Approximate values: calculated results with some random noise added.

The complex binding energy (Mg_C (q = +1) + C_i (q = 0) ⇌ (Mg_C-C_i) (q = +1), positive means attraction) obtained with approximate r2SCAN for Mg on a lattice site paired with a C self-interstitial (Mg_C–C_i) in diamond (C) (remark: Mg_C–C_i(+1) has rearranged away from the named sites) is about 6.2 eV.
With exchange and correlation described by approximate HSE06, the (5+/3+) CTL below the CBM for N substituting for O paired with Li at an interstitial site (N_O–Li_i) in m-HfO2 (remark: N_O–Li_i(+5) may not be converged) is 4.38 eV.
For B_Ge at the GaAs/Ge(001) heterointerface (impurity sheet density 1.55×10¹⁴ cm⁻²), approximate HSE06 gives the segregation energy relative to bulk germanium as -0.1 eV.
Estimated minimum energy found with respect to the nearest pair for charge -2 and defect–defect distance 4.33 Å for Ga substituting for Ge paired with N substituting for O (Ga_Ge–N_O) in rutile GeO2 (P42/mnm, No. 136) (approximate r2SCAN): -0.3 eV.
As for N substituting for O paired with an In vacancy defect (N_O–v_In) in monoclinic InGaZnO4 (P2/m, No. 10, ordered alloy structure) (remark: N_O–v_In(+4) may not be converged), the metastable (4+/3+) CTL below the CBM with approximate HSE06 comes out at 0.66 eV.
Note that the approximate HSE06 (-/2-) CTL above the VBM for C substituting for N paired with Mg substituting for Si (C_N–Mg_Si) in beta-Si3N4 (remark: C_N–Mg_Si can rearrange into a lower defect) is 2.88 eV.
For Sr in Ag at 800 K, the most negative segregation energy at the approximate r2SCAN level of theory is about -1.0 eV.
Applied to substitutional Te on Ge or Si sites at the Si0.5Ge0.5/Ge(001) interface (impurity sheet density 1.55×10¹⁴ cm⁻²) (remark: the alloy is an ordered stand-in), approximate r2SCAN gives the segregation energy relative to bulk germanium as -0.2 eV.
For Ge interstitial migration in hexagonal BN (net charge 0, unpaired electrons: 2), approximate HSE06 gives the migration barrier within the (0 0 1) plane as about 0.06 eV.
Approximate r2SCAN (4+/2+) CTL above the VBM for Ga on Mg's site next to N on O's site in MgO (Fm-3m) (remark: Ga_Mg–N_O(+4) may not be converged): -1.4 eV.
